Values estimated by a neural network (not first-principles results):

Calculations on TKP (Pnma, no. 62) with ML-r²SCAN yield a density-of-states mass md* for holes of 11.5 m₀.
Calculations on Sc3NiO6 (R-3, no. 148) with ML-r2SCAN+U yield a density-of-states mass md* for holes of 8.6 m₀.
With ML-r²SCAN, we obtain for MnC2O4 (P2_1/c, no. 14) a density-of-states mass md* for holes of 12.3 m₀.
Calculations on Tl3HCl4 (Pmn2_1, no. 31) with ML-r2SCAN+rVV10 yield a density-of-states mass md* for holes of 1.86 m₀.
With ML-r2SCAN+rVV10, we obtain for Tl3I2Cl (Immm, no. 71) a density-of-states mass md* for holes of 0.75 m₀.
With ML-r2SCAN+rVV10, we obtain for C12H8N6O2Se (C2/c, no. 15) a density-of-states mass md* for holes of 7.4 m₀.
Calculations on VCoCsCl6 (C2, no. 5) with ML-r2SCAN+U+rVV10 yield a density-of-states mass md* for holes of 7.0 m₀.
With ML-r2SCAN+rVV10, we obtain for TlSeF (P3m1) a density-of-states mass md* for holes of 2.10 m₀.
With ML-r²SCAN, we obtain for CsHg2I5 (Immm) a density-of-states mass md* for holes of 2.48 m₀.
With ML-r2SCAN+rVV10, we obtain for Al2CdCl8 (C2/m, no. 12) a density-of-states mass md* for holes of 8.2 m₀.
Calculations on BiYAs2O8 (I-4m2, no. 119) with ML-r²SCAN yield a density-of-states mass md* for holes of 1.89 m₀.
Calculations on Fe8Mn6Ca3Ra2O29 (Cmm2, no. 35) with ML-r2SCAN+U yield a density-of-states mass md* for holes of 2.49 m₀.
Calculations on CdSb6S8I4 (C222_1, no. 20) with ML-r2SCAN+rVV10 yield a density-of-states mass md* for holes of 2.82 m₀.
Calculations on SnYRbCl6 (P312, no. 149) with ML-r2SCAN+rVV10 yield a density-of-states mass md* for holes of 10.8 m₀.
With ML-r2SCAN+rVV10, we obtain for Ba2TeSe2 (I4/mmm, no. 139) a density-of-states mass md* for holes of 2.80 m₀.
Calculations on BaSrLa4F16 (P63/mmc) with ML-r²SCAN yield a density-of-states mass md* for holes of 6.6 m₀.